# Properties predicted by machine learning for real and hypothetical materials (not simulated directly)

In0.3125Ga0.6875P/AlP on GaAs(001) by ML-HSE06+SOC (remark: this method failed a lab check) -> ΔEv (In0.3125Ga0.6875P relative to AlP) 0.48 eV
interface of Al0.125Ga0.875As with ZnS0.4375Te0.5625 (substrate: GaAs(001)) by ML-HSE06+SOC (remark: this method failed a lab check) -> ΔEv (Al0.125Ga0.875As relative to ZnS0.4375Te0.5625) 0.19 eV
AlAs/InSb on Ge(110) by ML-HSE06+SOC (remark: this method failed a lab check) -> ΔEv (AlAs relative to InSb) -2.01 eV
interface of In0.3125Al0.6875As0.1875Sb0.8125 with In0.125Al0.1875Ga0.6875As0.125Sb0.875 (substrate: InP(110)) by ML-HSE06+SOC (remark: this method failed a lab check) -> ΔEv (In0.3125Al0.6875As0.1875Sb0.8125 relative to In0.125Al0.1875Ga0.6875As0.125Sb0.875) -0.18 eV
AlAs0.6875Sb0.3125/In0.5625Al0.4375P on GaAs(001) by ML-HSE06+SOC (remark: this method failed a lab check) -> ΔEv (AlAs0.6875Sb0.3125 relative to In0.5625Al0.4375P) 0.79 eV
CdS0.6875Te0.3125/InAs on InP(110) by ML-HSE06+SOC (remark: this method failed a lab check) -> ΔEv (CdS0.6875Te0.3125 relative to InAs) -0.66 eV
In0.9375Ga0.0625As/In0.1875Al0.8125P0.0625Sb0.9375 on GaSb(110) by ML-HSE06+SOC (remark: this method failed a lab check) -> ΔEv (In0.9375Ga0.0625As relative to In0.1875Al0.8125P0.0625Sb0.9375) -0.31 eV
interface of GaAs0.9375P0.0625 with Zn0.875Mg0.125Se (substrate: GaAs(001)) by ML-HSE06+SOC (remark: this method failed a lab check) -> ΔEv (GaAs0.9375P0.0625 relative to Zn0.875Mg0.125Se) 0.99 eV
interface of In0.125Ga0.875Sb with Al0.1875Ga0.8125Sb (substrate: InAs(001)) by ML-HSE06+SOC (remark: this method failed a lab check) -> ΔEv (In0.125Ga0.875Sb relative to Al0.1875Ga0.8125Sb) 0.13 eV
GaAs0.6875Sb0.3125/In0.0625Al0.9375As0.75Sb0.25 on InAs(001) by ML-HSE06+SOC (remark: this method failed a lab check) -> ΔEv (GaAs0.6875Sb0.3125 relative to In0.0625Al0.9375As0.75Sb0.25) 0.50 eV
interface of Al0.3125Ga0.6875Sb with GaSb (substrate: AlSb(001)) by ML-HSE06+SOC (remark: this method failed a lab check) -> ΔEv (Al0.3125Ga0.6875Sb relative to GaSb) -0.16 eV
interface of Si0.59375Ge0.40625 with Si0.9375Sn0.0625 (substrate: Si0.875Ge0.125(110)) by ML-HSE06+SOC (remark: this method failed a lab check) -> ΔEv (Si0.59375Ge0.40625 relative to Si0.9375Sn0.0625) 0.16 eV
interface of GaAs with Al0.4375Ga0.5625As0.4375P0.5625 (substrate: InP0.8125Sb0.1875(001)) by ML-HSE06+SOC (remark: this method failed a lab check) -> ΔEv (GaAs relative to Al0.4375Ga0.5625As0.4375P0.5625) 0.33 eV
AlAs0.4375Sb0.5625/Al0.3125Ga0.6875As0.4375Sb0.5625 on InAs0.625P0.375(110) by ML-HSE06+SOC (remark: this method failed a lab check) -> ΔEv (AlAs0.4375Sb0.5625 relative to Al0.3125Ga0.6875As0.4375Sb0.5625) -0.34 eV
interface of GaAs0.5625Sb0.4375 with AlP0.375Sb0.625 (substrate: In0.5625Al0.4375P(001)) by ML-HSE06+SOC (remark: this method failed a lab check) -> ΔEv (GaAs0.5625Sb0.4375 relative to AlP0.375Sb0.625) 0.34 eV
interface of In0.1875Al0.6875Ga0.125As0.75Sb0.25 with Al0.375Ga0.625As0.0625Sb0.9375 (substrate: InAs(110)) by ML-HSE06+SOC (remark: this method failed a lab check) -> ΔEv (In0.1875Al0.6875Ga0.125As0.75Sb0.25 relative to Al0.375Ga0.625As0.0625Sb0.9375) -0.42 eV
interface of Zn0.4375Cd0.1875Mg0.375Se0.5625Te0.4375 with Zn0.0625Cd0.5625Mg0.375Se (substrate: Zn0.625Cd0.375Se(001)) by ML-HSE06+SOC (remark: this method failed a lab check) -> ΔEv (Zn0.4375Cd0.1875Mg0.375Se0.5625Te0.4375 relative to Zn0.0625Cd0.5625Mg0.375Se) 0.64 eV
interface of GaAs0.625Sb0.375 with In0.75Ga0.25As0.5P0.5 (substrate: AlAs0.375Sb0.625(001)) by ML-HSE06+SOC (remark: this method failed a lab check) -> ΔEv (GaAs0.625Sb0.375 relative to In0.75Ga0.25As0.5P0.5) 0.51 eV
interface of Ge with GaAs0.125P0.875 (substrate: GaAs0.75P0.25(110)) by ML-HSE06+SOC (remark: this method failed a lab check) -> ΔEv (Ge relative to GaAs0.125P0.875) 0.97 eV
interface of ZnO with Al0.25Ga0.75N (substrate: In0.0625Ga0.9375N(0001)) by ML-HSE06+SOC (remark: this method failed a lab check) -> ΔEv (ZnO relative to Al0.25Ga0.75N) 0.22 eV
interface of AlAs0.375Sb0.625 with In0.3125Ga0.6875As0.5625Sb0.4375 (substrate: InP(001)) by ML-HSE06+SOC (remark: this method failed a lab check) -> ΔEv (AlAs0.375Sb0.625 relative to In0.3125Ga0.6875As0.5625Sb0.4375) -0.36 eV
interface of GaAs0.9375P0.0625 with Al0.8125Ga0.1875Sb (substrate: In0.75Al0.25As(001)) by ML-HSE06+SOC (remark: this method failed a lab check) -> ΔEv (GaAs0.9375P0.0625 relative to Al0.8125Ga0.1875Sb) -0.16 eV
interface of Ge0.875Sn0.125 with Si0.6875Ge0.3125 (substrate: Si0.5Ge0.5(001)) by ML-HSE06+SOC (remark: this method failed a lab check) -> ΔEv (Ge0.875Sn0.125 relative to Si0.6875Ge0.3125) 0.89 eV
interface of In0.625Al0.375As0.5625Sb0.4375 with In0.25Al0.75As (substrate: In0.875Al0.125As(001)) by ML-HSE06+SOC (remark: this method failed a lab check) -> ΔEv (In0.625Al0.375As0.5625Sb0.4375 relative to In0.25Al0.75As) 0.45 eV
interface of In0.625Ga0.375As with AlAs0.875Sb0.125 (substrate: ZnSe(001)) by ML-HSE06+SOC (remark: this method failed a lab check) -> ΔEv (In0.625Ga0.375As relative to AlAs0.875Sb0.125) 0.48 eV
interface of ZnO with In0.125Ga0.875N (substrate: GaN(0001)) by ML-HSE06+SOC (remark: this method failed a lab check) -> ΔEv (ZnO relative to In0.125Ga0.875N) -0.05 eV
In0.5625Al0.0625Ga0.375As/In0.75Ga0.25As0.5625P0.4375 on InP(001) by ML-HSE06+SOC (remark: this method failed a lab check) -> ΔEv (In0.5625Al0.0625Ga0.375As relative to In0.75Ga0.25As0.5625P0.4375) 0.14 eV
interface of In0.75Ga0.25As0.8125Sb0.1875 with In0.8125Al0.1875P (substrate: AlP0.375Sb0.625(110)) by ML-HSE06+SOC (remark: this method failed a lab check) -> ΔEv (In0.75Ga0.25As0.8125Sb0.1875 relative to In0.8125Al0.1875P) 0.82 eV
InAs0.25P0.75/In0.4375Ga0.5625As0.0625P0.4375Sb0.5 on InP(001) by ML-HSE06+SOC (remark: this method failed a lab check) -> ΔEv (InAs0.25P0.75 relative to In0.4375Ga0.5625As0.0625P0.4375Sb0.5) -0.63 eV
interface of In0.3125Ga0.6875As0.4375P0.5625 with In0.0625Al0.875Ga0.0625As (substrate: AlAs(001)) by ML-HSE06+SOC (remark: this method failed a lab check) -> ΔEv (In0.3125Ga0.6875As0.4375P0.5625 relative to In0.0625Al0.875Ga0.0625As) 0.25 eV
In0.3125Ga0.6875P/In0.3125Ga0.6875As on GaAs(001) by ML-HSE06+SOC (remark: this method failed a lab check) -> ΔEv (In0.3125Ga0.6875P relative to In0.3125Ga0.6875As) -0.53 eV
interface of Si0.34375Ge0.65625 with Al0.4375Ga0.5625As (substrate: GaP(110)) by ML-HSE06+SOC (remark: this method failed a lab check) -> ΔEv (Si0.34375Ge0.65625 relative to Al0.4375Ga0.5625As) 0.52 eV